Machine-learning estimates, not calculations

formula & method & remark & work of separation [J/m²] \\
\hline
Be(0001) on top of PdSi(111) & ML-estimated r2SCAN+rVV10 & this method has passed no lab check, and failed one on pairs that react & 2.3 \\
tetragonal NbIr(100)/orthorhombic Pd2B(101) & ML-estimated r2SCAN+rVV10 & - & 4.4 \\
Fm-3m Cu(100) on I41/a SrMoO4(001) & ML-estimated r2SCAN+rVV10 & this method failed a lab check: work of separation & 0.7 \\
AgMg(110) on top of Ta3N5(011) & ML-estimated r2SCAN+rVV10 & this method failed its lab check & 1.1 \\
tetragonal PdHg(101)/orthorhombic Ni2Si(100) & ML-estimated r2SCAN+rVV10 & - & 2.6 \\
P41212 SiO2(100) on P4/nmm SrHCl(001) & ML-estimated r2SCAN+rVV10 & - & 1 \\
P6/mmm ThNi2(0001) on Fm-3m MgO(100) & ML-estimated r2SCAN+rVV10 & this method failed a lab check: work of separation & 1 \\
tetragonal AlGaAs2(001) [zincblende (100)]/cubic MgAl2O4(100) & ML-estimated r2SCAN+rVV10 & - & 1.4 \\
La(001) on top of baddeleyite-type HfO2(111) & ML-estimated r2SCAN+rVV10 & this method failed a lab check: a work of adhesion's change between two substrates & 1.4 \\
I41md NbAs(101) on Fm-3m Pb(111) & ML-estimated r2SCAN+rVV10 & - & 1.6 \\
Rh(111) on top of InTaO4(−111) & ML-estimated r2SCAN+rVV10 & this method failed a lab check: a work of adhesion's change between two substrates & 1.5 \\
orthorhombic FeAl6(100)/cubic GaN(110) & ML-estimated r2SCAN+rVV10 & this method failed a lab check: work of separation & 2.3 \\
rhombohedral HgIn(01-12)/rhombohedral BaSnF6(01-12) & ML-estimated r2SCAN+rVV10 & this method failed a lab check: work of separation & 0.5 \\
P21/c Co2Al9(101) on F-43m SiC(111)A & ML-estimated r2SCAN+rVV10 & this method failed a lab check: work of separation & 4.6 \\
Pm-3m NdCd(111) on Fm-3m Rh(100) & ML-estimated r2SCAN+rVV10 & - & 4.1 \\
AgMg(110) on top of V-terminated V2AlC(0001) & ML-estimated r2SCAN+rVV10 & this method has passed no lab check, and failed one on pairs that react & 3.3 \\